Every entry in this file is a machine-learned estimate of what the listed functional would return, not a calculated or measured result. Some random noise has been added.

The binding energy (positive if they attract) (between neutral defects) obtained with ML-predicted hybrid DFT (HSE06) for substitutional aluminum on the zinc site next to substitutional indium on the zinc site in zinc-blende ZnS is 0.58 eV.
The pair binding energy (energy cost of separating the pair) for neutral pair from neutral constituents for the Al interstitial adjacent to Ge-site Ag in rutile GeO2, according to ML-predicted hybrid DFT (HSE06), is about 4.6 eV.
[ML-predicted hybrid DFT (HSE06)] The pair binding energy for a pair of adjacent defects in 1L-MoTe₂ comprising the F adatom and one F atom in place of a host Mo atom (remark: all defects neutral) is 1.7 eV.
For a complex of Au at an interstitial site and substitutional P on the Ge site in rutile germanium oxide (P42/mnm), the binding energy of the complex for neutral pair from neutral constituents (positive means attraction) expected from ML-predicted hybrid DFT (HSE06) is 2.5 eV.
The Eb (neutral defects, positive = bound) that ML-predicted hybrid DFT (HSE06) assigns to a pair made of a chlorine interstitial defect and silicon replacing oxygen in α-tin monoxide is about 0.0 eV.
For N on O's site next to Sb on O's site in rutile TiO2 (P42/mnm), the binding energy Eb for neutral pair from neutral constituents (energy released on pairing) at the ML-predicted hybrid DFT (HSE06) level of theory is 1.5 eV.
The E<sub>b</sub> (neutral pair from neutral constituents, positive if bound) obtained with ML-predicted hybrid DFT (HSE06) for Hf on In's site next to interstitial Ta in CuAu-I ordered InGaAs2 (P-4m2, an ordered alloy) is 0.92 eV.
The entry for a carbon–gold defect pair (C_Zn–Au_i) in zinc-blende ZnSe records the ML-predicted hybrid DFT (HSE06) binding energy E_b (neutral defects, energy cost of separating the pair) as 2.4 eV.
Going by ML-predicted hybrid DFT (HSE06), the binding energy (positive if they attract) (between neutral defects) for the O-Ba pair (O$_{As}$–Ba$_{Al}$) in AlAs should be about 3.35 eV.
With ML-predicted hybrid DFT (HSE06), the neutral complex binding energy for the V_Te defect with the Cu-on-Te substitution as its nearest neighbour in 1L-MoTe₂ is about 0.5 eV.
